At the ML-DFT-r2SCAN level, Zr₁₀VAs₃O₂(112̄0) surface (P6̄m2) shows a surface formation energy of 1.71 J/m^2. At the ML-DFT-r2SCAN level, RhIr₃Al₄(213) surface (I4/mmm) shows a surface formation energy of 2.27 J/m^2. At the ML-r²SCAN+rVV10 level, cadmium silicon phosphide(100) surface (Pca2₁) shows a surface formation energy of 0.92 J/m^2. At the ML-DFT-r2SCAN level, Zr₄GeP₇(101̄1) surface (P6/mmm) shows a surface formation energy of 1.11 J/m^2. According to ML-DFT-r2SCAN, the (0001) surface of KTl3Mo2O8 (P63mc) has a surface formation energy of 0.22 J/m^2. At the ML-DFT-r2SCAN level, CuAl₂PN₄(230) surface (Pmn2₁) shows a surface formation energy of 2.04 J/m^2. At the ML-DFT-r2SCAN level, Mn₁₁Cd₄ZnTe₁₆(312) surface (I4̄2m) shows a surface formation energy of 0.39 J/m^2. At the ML-DFT-r2SCAN level, CaAcTl₂(111) surface (Fm3̄m) shows a surface formation energy of 0.71 J/m^2. At the ML-DFT-r2SCAN level, Ca₂GeSiN₄(100) surface (I4̄) shows a surface formation energy of 1.86 J/m^2. At the ML-r²SCAN+rVV10 level, CsGe₂Br₅(310) surface (I4/mcm) shows a surface formation energy of 0.20 J/m^2. At the ML-DFT-r2SCAN level, Co₂Ir₃Pt₂(041) surface (Cmmm) shows a surface formation energy of 2.24 J/m^2. According to ML-DFT-r2SCAN, a (110)-oriented surface of sodium hexafluoroantimonate(V) (Fm3̄m) has a surface formation energy of 0.19 J/m^2. At the ML-DFT-r2SCAN level, Sc₃Zr₃In₂(011̄2) surface (R3̄m) shows a surface formation energy of 1.49 J/m^2. At the ML-DFT-r2SCAN level, Bi₄MnTe₇(010) surface (C2/m) shows a surface formation energy of 0.35 J/m^2. At the ML-r²SCAN+rVV10 level, Cs₂Ca₃Cl₈(101̄) surface (C2/m) shows a surface formation energy of 0.24 J/m^2. According to ML-DFT-r2SCAN, CeIr₂Sn₂(111) surface (P4/nmm) has a surface formation energy of 1.24 J/m^2.